{"formula": "V2ScC", "sg": "P63/mmc, hexagonal", "case": "Sc hopping between interstitial positions, path: the easiest", "xc": "ML-r2SCAN on a learned potential's paths", "migration barrier [eV]": 0.48}
{"formula": "AlP–Al0.6875Ga0.3125As0.6875P0.3125 heterointerface grown on InAs(001)", "xc": "ML-HSE06 + spin-orbit coupling", "remark": "this method failed a lab check", "electron barrier from the first layer into the second [eV]": 0.21}